Machine-learning estimates, not calculations

Task: estimate the ML-predicted r2SCAN+rVV10 result for R-3c GaF3(01-12) on C2/c Al2Ge2O7(11-1).
Answer: separation work 0.9 J m⁻²